formula; space group; system; functional; remark; ε(+1/0) − Ev [eV]
CsAsSe₂; #61; Ge dopant on an As site; ML-HSE06; further charges may be stable; 0.36